Ti₃Cu₄/Ge(111) interface; ML-r2SCAN; interfacial energy -0.37 J/m2
Mo₂N/6H-SiC(0001) interface; ML-r2SCAN with HSE06 band edges (remark: this method failed a lab check); electron barrier height 1.19 eV
Ce2Cd3Cu6Si3P22 in Cc, (11-1) surface; ML-r2SCAN; E_vac − E_VBM 4.81 eV
monoclinic RhAgSe₂ in P2₁/m, monoclinic; ML-r2SCAN+rVV10; B0 80 GPa